## Sr2CaP2 [Cmc21], 300 K
ML-r2SCAN+rVV10 results
frequency below which heat is carried (90%): 132 cm-1